Surrogate-model predictions for materials that may not exist (not first-principles results)

ML-DFT-r2SCAN run on Mg₅CuAg₆ (Immm) finished: predicted band gap = 0.0 eV
ML-DFT-r2SCAN run on AcNpO5 (C2/c) finished: predicted band gap = 1.3 eV